crystal, symmetry, method, shear modulus of elasticity [GPa]
Ag2CuInV5S13, "P4mm, No. 99", ML-r²SCAN, 22.0